Within ML-DFT (r2SCAN), SrCu<sub>2</sub>BiSb [#11] is found to have an average interband dielectric loss factor ε″ over the 800–2500 nm band of 17.2.

Within ML-DFT (r2SCAN), ZrRhAuAl [#164] is found to have an average interband dielectric loss factor ε″ over the 800–2500 nm band of 25.5.

Th<sub>3</sub>Sn<sub>4</sub>Bi<sub>3</sub>Pd<sub>13</sub> [#194] was studied in ML-DFT (r2SCAN), where its average interband dielectric loss factor ε″ over the 800–2500 nm band equals 42.2.

ScMn<sub>14</sub>Ga<sub>6</sub>Cu<sub>4</sub>Rh [#12] was studied in ML-DFT (r2SCAN), where its average interband dielectric loss factor ε″ over the 800–2500 nm band equals 41.9.

CaZn<sub>3</sub>Ga<sub>2</sub> [#64] was studied in ML-DFT (r2SCAN), where its average interband dielectric loss factor ε″ over the 800–2500 nm band equals 41.3.

ScPtZn<sub>2</sub> [#123] was studied in ML-DFT (r2SCAN), where its average interband dielectric loss factor ε″ over the 800–2500 nm band equals 25.6.

Within ML-DFT (r2SCAN), Sr<sub>2</sub>RhMn [#11] is found to have an average interband dielectric loss factor ε″ over the 800–2500 nm band of 21.3.

La2NbPd [P4/mmm] was studied in ML-DFT (r2SCAN), where its average interband dielectric loss factor ε″ over the 800–2500 nm band equals 46.9.